Predictions of a model fitted to DFT.

ML-r²SCAN+rVV10 run on orthorhombic Sr3AlAs3 in Cmce, no. 64 finished: estimated least direct gap slope with log volume = 1.13 eV
ML-r²SCAN+rVV10 run on tetragonal Ag2MnSnTe4 in I-42m, no. 121 finished: estimated least direct gap slope with log volume = -1.19 eV
ML-r²SCAN run on rhombohedral MgTiWO6 in R3, no. 146 finished: estimated least direct gap slope with log volume = -1.02 eV
ML-r²SCAN+rVV10 run on monoclinic C9H6F3NOSe in P21, no. 4 finished: estimated least direct gap slope with log volume = 0.88 eV
ML-r²SCAN run on monoclinic InSCl in C2/c, no. 15 finished: estimated least direct gap slope with log volume = -0.55 eV
ML-r²SCAN+rVV10 run on monoclinic K2SnF6 in P21/c, no. 14 finished: estimated least direct gap slope with log volume = -1.25 eV
ML-r²SCAN+rVV10 run on orthorhombic CaSi2O5 in Pnma, no. 62 finished: estimated least direct gap slope with log volume = -3.62 eV
ML-r²SCAN+U run on orthorhombic Tl2Ti4O9 in Amm2, no. 38 finished: estimated least direct gap slope with log volume = 3.23 eV
ML-r²SCAN+rVV10 run on orthorhombic SrPrAuSe3 in Cmcm, no. 63 (remark: 4f levels left out) finished: estimated least direct gap slope with log volume = -1.15 eV
ML-r²SCAN+rVV10 run on trigonal Ag3Al2GaSe6 in P-3, no. 147 finished: estimated least direct gap slope with log volume = -2.00 eV
ML-r²SCAN run on rhombohedral BiRuF6 in R-3, no. 148 finished: estimated least direct gap slope with log volume = 0.34 eV
ML-r²SCAN+rVV10 run on cubic Rb6Sc4Ag12Se13 in Im-3, no. 204 finished: estimated least direct gap slope with log volume = -1.11 eV
ML-r²SCAN run on rhombohedral Ge3(PO4)F3 in R3, no. 146 finished: estimated least direct gap slope with log volume = 0.58 eV
ML-r²SCAN run on tetragonal NaCdScF6 in P42nm, no. 102 finished: estimated least direct gap slope with log volume = -2.13 eV
ML-r²SCAN+U run on orthorhombic CsVOF3 in Pbam, no. 55 finished: estimated least direct gap slope with log volume = 0.12 eV
ML-r²SCAN+rVV10 run on trigonal BaSrCa3GeTe6 in P31m, no. 157 finished: estimated least direct gap slope with log volume = 1.87 eV